ML estimates for real and hypothetical materials (not simulated directly).

[ML-HSE06 + SOC] In0.1875Ga0.8125As0.5625P0.4375/Al0.75Ga0.25As0.5P0.5 interface on a (110) GaAs substrate (remark: this method failed a lab check): electron barrier from the first layer into the second layer = 0.1 eV
[ML-r2SCAN meta-GGA] ZrO2–Sr3Ti interface, with 4.5 O/nm² at the interface (remark: a learned potential made the glass; this method failed a lab check): effective metal work function = 3.5 eV
[an ML model of a learned potential] non-crystalline Ge36Sb6Te28S30 (at.%): density (d) = 4.4 g/cm³
[ML-r2SCAN+rVV10 with HSE06 band edges] P212121 KAs(010) on P21/c ZrO2(110): hole barrier from the film into the substrate = 3.6 eV
[ML-r2SCAN+U] tetragonal VTaTiO6 (P4_2nm, tetragonal): bulk elastic modulus = 230 GPa
[ML-r2SCAN meta-GGA] amorphous SiO2/HfO2 with an oxide layer of 50% Be and 50% Tm (remark: a learned potential made the glass; this method failed a lab check; the HfO2 is largely crystalline): shift in threshold voltage = -0.13 V
[ML-r2SCAN+rVV10] non-crystalline Ge51Si2Sb11Te36 (at.%) (remark: a learned potential made the glass): mass per unit volume = 5.5 g/cm³
[ML-r2SCAN meta-GGA] MgZrPtZn (F-43m): bare plasma frequency ωpl = 3.4 eV